These calculated values have been blurred a little, so none is exact.

Property: shift of the electron barrier; system: In_i in the a-Ti0.50Si0.50 layer of a contact to Si (site 2, coordination 2 Ti + 6 Si, sample 21); approximate r2SCAN (VASP, relaxed, spin orbit: False) value: about -0.06 eV.
For a system consisting of the (Li_i + S_O) complex in monoclinic Ga2O3, the approximate HSE metastable transition level below conduction band (+3/+2) is 2.19 eV.
Here the segregation energy (from the interior of Si) for the Cu interstitial at the interface between Si0.5Ge0.5 and the Si(110) substrate (0.6×10¹⁴ per cm²) (remark: the alloy is an ordered stand-in) is given by approximate r²SCAN as -0.05 eV.
For a system consisting of Sb_As or Sb_P at the In0.5Al0.5As/InP(001) interface (1.43×10¹⁴ per cm²), the approximate HSE shift of the band offsets (In0.5Al0.5As less InP) is about -0.02 eV.
In the approximate HSE description of Nb on Hf's site next to Zr on Hf's site in monoclinic HfO2 (P21/c), the binding energy (positive if they attract) (between neutral defects) is about 0.3 eV.
Going by approximate r²SCAN, the lowest energy found relative to the nearest pair (charge +2, 4.14 Å apart) for the (F_O + F_O) complex in zircon-type HfSiO4 should be about -0.28 eV.
For Mo in the Au matrix (T = 900 K), approximate r²SCAN gives the segregation energy at the deepest site as 0.02 eV.
In the case of B on Al's site next to Ga on Al's site in wurtzite AlN (P63mc), the binding energy (positive if they attract) (between neutral defects) from approximate HSE is about 0.5 eV.
If approximate r2SCAN+rVV10 is used for F-43m GaSb(111)A on R-3m Bi4Te3(10-14), the resulting work of separation is 0.97 J/m².
We consider Tl in the Ti matrix (T = 600 K), for which the approximate r²SCAN free energy of segregation to grain boundaries is -0.32 eV.
Checked the approximate r²SCAN segregation energy per defect for the Ru grain boundary on (10-14) with interstitial hole 1 occupied by C and got about -1.4 eV.
